Approximate values: calculated results with some random noise added.

If you need the migration barrier along [0 0 1] for diffusion of the Ti<sub>Zr</sub>-V<sub>Zr</sub> complex in ZrO<sub>2</sub> (P2<sub>1</sub>/c, monoclinic, q = -4), approximate r2SCAN meta-GGA gives 2.66 eV.
The migration barrier for 3D percolation that approximate HSE06 hybrid DFT assigns to diffusion of interstitial zirconium in Y<sub>3</sub>Al<sub>5</sub>O<sub>12</sub> (Ia-3d, garnet, q = +4) (remark: In r2SCAN a form with the displaced host atom further from the guest, or the host further rearranged, lies up to 0.2 eV below the lowest compact form) is 1.84 eV.
The approximate HSE06 hybrid DFT number for the migration barrier along [0 0 1] of diffusion of interstitial gold in ZrSiO<sub>4</sub> (I4<sub>1</sub>/amd, zircon-type, q = +1) is 0.17 eV.
[approximate HSE06 hybrid DFT] The migration barrier for 3D percolation for diffusion of interstitial calcium in InP (q = +2) is 1.2 eV.
Method: approximate HSE06 hybrid DFT; property: (0 0 1) in-plane migration barrier; structure: diffusion of the Si<sub>Al</sub>-V<sub>Al</sub> complex in AlN (q = -2); value: about 3.26 eV.
Question: For diffusion of interstitial arsenic in LaAlO<sub>3</sub> (R-3c, rhombohedral, q = +3) (remark: At the highest saddle the closed shell isn't the lowest electronic state), what is the migration barrier for 3D percolation in approximate r2SCAN meta-GGA? Answer: about 1.67 eV.
In the case of diffusion of interstitial boron in Si<sub>3</sub>N<sub>4</sub> (P6<sub>3</sub>/m, β-phase, q = -1), the migration barrier along [0 0 1] from approximate HSE06 hybrid DFT is about 1.20 eV.
The approximate HSE06 hybrid DFT prediction for the migration barrier along [0 0 1] of Al migration by the interstitial mechanism in HfSiO4 (I41/amd, zircon-type, charge +3) is 0.11 eV.
With the approximate r2SCAN meta-GGA functional, the (0 0 1) in-plane migration barrier for diffusion of the S<sub>N</sub>-V<sub>N</sub> complex in TaN (P-6m2, WC-type) works out to about 4.73 eV.
For the migration barrier for 3D percolation for diffusion of interstitial gold in LiTaO<sub>3</sub> (R3c, rhombohedral, q = +3), the approximate HSE06 hybrid DFT value is about 1.74 eV.
The approximate r2SCAN meta-GGA number for the migration barrier for 3D percolation of diffusion of the Ga<sub>Nb</sub>-V<sub>Nb</sub> complex in Nb is 0.7 eV.
Approximate r2SCAN meta-GGA puts the migration barrier along [0 1 0] for diffusion of interstitial titanium in YF<sub>3</sub> (Pnma, orthorhombic, q = +4) at about 1.28 eV.
Our approximate HSE06 hybrid DFT estimate of the migration barrier for 3D percolation for diffusion of interstitial carbon in ZnTe (q = 0) is about 1.3 eV.
In the approximate r2SCAN meta-GGA description of diffusion of interstitial titanium in Sc<sub>2</sub>O<sub>3</sub> (Ia-3, bixbyite, q = +4) (remark: r2SCAN's barrier changed by -0.44 eV from the smaller supercell to the larger, so it may not be converged in the cell's size; In r2SCAN a form with the displaced host atom further from the guest, or the host further rearranged, lies up to 0.1 eV below the lowest compact form), the migration barrier for 3D percolation is about 1.5 eV.
